{"compound": "bilayer of SnAs₂Te₄", "method": "ML-r²SCAN+rVV10", "remark": "this method failed a lab check", "separation energy per unit area [J/m^2]": 0.342}
{"compound": "bilayer InSiTe3", "method": "ML-r²SCAN+rVV10", "remark": "this method failed a lab check", "separation energy per unit area [J/m^2]": 0.260}
{"compound": "bilayer of BiOI", "method": "ML-r²SCAN+rVV10", "remark": "this method failed a lab check", "separation energy per unit area [J/m^2]": 0.270}
{"compound": "bilayer of Ta₂PdTe₆", "method": "ML-r²SCAN+rVV10", "remark": "this method failed a lab check", "separation energy per unit area [J/m^2]": 0.352}
{"compound": "bilayer AuI", "method": "ML-r²SCAN+rVV10", "remark": "this method failed a lab check", "separation energy per unit area [J/m^2]": 0.262}
{"compound": "bilayer of GeS₂", "method": "ML-r²SCAN+rVV10", "remark": "this method failed a lab check", "separation energy per unit area [J/m^2]": 0.243}
{"compound": "bilayer of CaB₂N₂H₁₀", "method": "ML-r²SCAN+rVV10", "remark": "this method failed a lab check", "separation energy per unit area [J/m^2]": 0.277}
{"compound": "bilayer of VTe₂Cl₂", "method": "ML-r²SCAN+rVV10", "remark": "this method failed a lab check", "separation energy per unit area [J/m^2]": 0.255}
{"compound": "bilayer of ZrVS₄", "method": "ML-r²SCAN+rVV10", "remark": "this method failed a lab check", "separation energy per unit area [J/m^2]": 0.318}
{"compound": "bilayer MoAgP2S6", "method": "ML-r²SCAN+rVV10", "remark": "this method failed a lab check", "separation energy per unit area [J/m^2]": 0.255}
{"compound": "bilayer of InS", "method": "ML-r²SCAN+rVV10", "remark": "this method failed a lab check", "separation energy per unit area [J/m^2]": 0.244}
{"compound": "bilayer of NiS₂", "method": "ML-r²SCAN+rVV10", "remark": "this method failed a lab check", "separation energy per unit area [J/m^2]": 0.448}